All values below are estimates from a machine-learned model of what the named method would give, not calculations or measurements. Some random noise has been added.

Note that the ML-r2SCAN+rVV10 relaxed interfacial work of separation for the interface between Mo(110) and Co-ended FeSi-type CoSi(111) containing B at 9.0 atoms per nm² (remark: this method has passed no lab check, and failed one on pairs that react) is about 4.8 J/m2.
Density functional theory with ML-r2SCAN puts the interfacial work of separation for the Pd(111)/SiO2(101) (α-cristobalite structure) interface after the addition of an amount of Cl equivalent to 0.58 ML (remark: not checked against measurements) at 0.08 J/m2.
ML-r2SCAN+rVV10 puts the interfacial work of separation for KTaO3(110) (cubic perovskite structure) coated with Ni(111), with H at 0.17 monolayer coverage at the boundary (remark: this method failed a lab check: a work of adhesion's change between two substrates) at 0.9 J/m².
Property: relaxed work of separation; system: Pt(001)/RuO2(110) (rutile structure) with 2.0e14 Cl atoms per square centimetre between film and substrate (remark: this method has passed no lab check, and failed one on pairs that react); ML-r2SCAN+rVV10 value: about 1.2 J/m2.
For anti-rutile-type Ti2N(111) covered first with 1.1e15 Zr atoms per square centimetre and then with Mg(0001) (remark: this method has passed no lab check, and failed one on pairs that react), the ML-r2SCAN+rVV10 interfacial work of separation (both surfaces relaxed, impurity retained by the one that binds it more strongly) is about 2.0 J/m2.
What does ML-r2SCAN give for the separation energy per unit area (after relaxation, impurity kept on the side that minimizes the energy) of the Au(001)/Si-ended CoSi(111) (FeSi structure) junction incorporating 8.3 atoms/nm² of B (remark: not checked against measurements)? 1.9 J/m².
For reference, the ML-r2SCAN relaxed work of separation (impurity left on the energetically preferred surface) for the Pb(111)/MoSi2(001) (molybdenum disilicide structure) stack with 5.9 F atoms per square nanometre between the layers (remark: not checked against measurements) is 0.4 J/m².
The relaxed work of adhesion obtained with ML-r2SCAN+rVV10 for the TiAl(101)/CaZrO3(001) (orthorhombic perovskite structure) junction incorporating B at an areal density of 8.7 nm^-2 (remark: this method failed a lab check: a work of adhesion's change between two substrates) is about 2.09 J/m2.
According to ML-r2SCAN+rVV10, the relaxed work of adhesion for the CoAl(110)-on-Co-ended FeSi-type CoSi(111) interface carrying 1.3e15 Ti atoms per square centimetre (remark: this method has passed no lab check, and failed one on pairs that react) equals about 4.5 J/m².
This section concerns Sn(100) in contact with ZrO2(210) (polar orthorhombic hafnia structure) across an interface containing a sheet density of 7.8e14 H atoms per cm² (remark: not checked against measurements), whose relaxed film-substrate work of separation in ML-r2SCAN is about 0.05 J/m2.
Result for Mo(110) deposited over a sheet density of 2.7e14 Zr atoms per cm² on pseudobrookite-type Ta3N5(110) (remark: this method failed its lab check), ML-r2SCAN+rVV10 level, relaxed separation energy per unit area: 2.6 J/m2.
